Tl8Cd3NiSe16 in C2/m, monoclinic | ML-r²SCAN | shear modulus: 14 GPa
cesium yttrium diphosphate (CsYP2O7) in P2_1/c, monoclinic | ML-HSE | ion-clamped dielectric constant: 2.5
Ge5Sb12P8Se12S8 in P3m1 | ML-r²SCAN | isotopically pure average lattice thermal conductivity at 300 K (r2SCAN, BTE): 2.1 W m⁻¹ K⁻¹
niobium monoarsenide (NbAs) in Pmmn, orthorhombic, (001) surface | ML-GGA-PBEsol | vacuum work function: 5.3 eV
Mg3W2Al18 in Fd-3m, cubic | ML-r²SCAN | unscreened plasma frequency: 2.4 eV
Y7ZrTe4As2Pt2 in Pmmm, orthorhombic | ML-r²SCAN+rVV10 | formation enthalpy: -1.5 eV per atom
CaGe(BO3)2 (10-14) in R-3, rhombohedral | ML-r²SCAN | H adsorption energy (r2SCAN): 0.5 eV
KMgIrH6 in P3m1, (11-20) surface | ML-r²SCAN | surface energy γ: 0.4 J/m²